These calculated values have been blurred a little, so none is exact

* wurtzite ZnO, complex of a Li atom occupying a Zn site and S in place of one O atom: approximate HSE06 (remark: Li_Zn probably holds its hole too weakly here) reaction energy gain for Li_Zn(-1) + S_O(0) → Li_Zn–S_O(-1) 0.15 eV